Machine-learning estimates, not calculations

estimated r²SCAN+rVV10 predicts that cubic PtSn2(110)/cubic Nb3Ge(110) has an ideal work of separation (W_sep) of 2.82 J/m2.
estimated r²SCAN+rVV10 predicts that fergusonite NdNbO4(010)/tetragonal CdSnP2(101) has an ideal work of separation (W_sep) of 0.52 J/m2.
estimated r²SCAN+rVV10 predicts that tetragonal RuIn3(001)/monoclinic Zn3Mo2O9(101) has an ideal work of separation (W_sep) of 0.98 J/m2.
estimated r²SCAN+rVV10 gives orthorhombic TiSi(001)/CsCl-type TbZn(110) an ideal work of separation (W_sep) of 2.53 J/m2.
estimated r²SCAN+rVV10 predicts that L12 HfIr3(111)/orthorhombic SrZnO2(001) (remark: this method failed a lab check: work of separation) has an ideal work of separation (W_sep) of 2.21 J/m2.
estimated r²SCAN+rVV10 gives tetragonal FeNi(001)/orthorhombic YAlO3(100) (remark: this method failed a lab check: work of separation) an ideal work of separation (W_sep) of 1.9 J/m2.
estimated r²SCAN+rVV10 gives Pt(001) on GaN(10−10) (wurtzite structure) (remark: this method failed its lab check) a separation work of 2.76 J/m2.
estimated r²SCAN+rVV10 predicts that L12 VRh3(111)/tetragonal CoSn2(100) has an ideal work of separation (W_sep) of 2.76 J/m2.
estimated r²SCAN+rVV10 gives MoSi2-type TaNi2(112)/tetragonal CoPt(100) an ideal work of separation (W_sep) of 4.98 J/m2.
estimated r²SCAN+rVV10 gives L12 HfIr3(110)/orthorhombic Sb2Se3(101) (remark: this method failed a lab check: work of separation) an ideal work of separation (W_sep) of 2.79 J/m2.
estimated r²SCAN+rVV10 gives Fm-3m Au(111) on R-3m RbLaO2(0001) (remark: this method failed a lab check: work of separation) an ideal work of separation (W_sep) of 0.52 J/m2.
estimated r²SCAN+rVV10 predicts that RuAl(110) on LiF(110) (rock salt structure) (remark: this method failed a lab check: a work of adhesion's change between two substrates) has a separation work of 0.69 J/m2.
estimated r²SCAN+rVV10 predicts that trigonal Ta2C(0001)/tetragonal BiOI(001) (remark: this method failed a lab check: work of separation) has an ideal work of separation (W_sep) of 0.85 J/m2.
estimated r²SCAN+rVV10 gives D022 NbGa3(101)/monoclinic Pt3Si(11-1) an ideal work of separation (W_sep) of 3.34 J/m2.
estimated r²SCAN+rVV10 predicts that Ca(111)/ZrSi(210) (remark: this method has passed no lab check, and failed one on pairs that react) has a separation work of 1.8 J/m2.
estimated r²SCAN+rVV10 predicts that tetragonal Ba2HfS4(001)/cubic K2PtCl6(100) has an ideal work of separation (W_sep) of 0.3 J/m2.
estimated r²SCAN+rVV10 predicts that cubic InP(100)/cubic Ge(100) has an ideal work of separation (W_sep) of 2.14 J/m2.
estimated r²SCAN+rVV10 gives Pbcn Mo2C(111) on Pm-3m MgPd(110) an ideal work of separation (W_sep) of 2.9 J/m2.
estimated r²SCAN+rVV10 predicts that hexagonal ScB2(10-11)/zircon-type HfSiO4(101) (remark: this method failed a lab check: work of separation) has an ideal work of separation (W_sep) of 1.7 J/m2.
estimated r²SCAN+rVV10 predicts that cubic YZn(111)/fcc Co(100) has an ideal work of separation (W_sep) of 3.37 J/m2.
estimated r²SCAN+rVV10 gives R-3 CaSnO3(0001) on Ibam SiS2(100) an ideal work of separation (W_sep) of 0.23 J/m2.
estimated r²SCAN+rVV10 gives cubic TiPtGe(110)/rock-salt LiH(100) an ideal work of separation (W_sep) of 1.24 J/m2.
estimated r²SCAN+rVV10 predicts that hexagonal BaAg5(11-21)/cubic SrTe(100) (remark: this method failed a lab check: work of separation) has an ideal work of separation (W_sep) of 0.63 J/m2.
estimated r²SCAN+rVV10 gives cubic AlP(111)B/trigonal CaZn2P2(0001) an ideal work of separation (W_sep) of 0.83 J/m2.
estimated r²SCAN+rVV10 predicts that hexagonal Tb(10-10)/hexagonal Pr(0001) has an ideal work of separation (W_sep) of 2.24 J/m2.
estimated r²SCAN+rVV10 gives cubic SrO(100)/orthorhombic YAlO3(001) an ideal work of separation (W_sep) of 0.91 J/m2.
estimated r²SCAN+rVV10 gives tetragonal Ta2Ni(101)/α-Pt2Si(100) an ideal work of separation (W_sep) of 4.59 J/m2.
estimated r²SCAN+rVV10 gives hexagonal TiSe(10-10)/tetragonal YSi2(101) an ideal work of separation (W_sep) of 1.47 J/m2.
estimated r²SCAN+rVV10 predicts that orthorhombic PdGe(011)/tetragonal W2B(101) has an ideal work of separation (W_sep) of 3.54 J/m2.
estimated r²SCAN+rVV10 predicts that tetragonal CuAlSe2(110)/hexagonal CrSi2(10-10) has an ideal work of separation (W_sep) of 1.46 J/m2.
estimated r²SCAN+rVV10 predicts that tetragonal FePt(101)/fcc Pt(110) has an ideal work of separation (W_sep) of 3.75 J/m2.
estimated r²SCAN+rVV10 predicts that cubic GaN(111)A/β-Zr2N2S(0001) has an ideal work of separation (W_sep) of 3.11 J/m2.